Surrogate-model predictions

With ML-predicted DFT-HSE06, we obtain for a defect pair of substitutional Ta on the Cd site and substitutional As on the Te site (Ta_Cd–As_Te) in zinc blende cadmium telluride [F-43m] a complex binding energy (isolated defects minus complex) for (As_Te–Ta_Cd)^{×} from As_Te′ + Ta_Cd^{•} of 0.54 eV.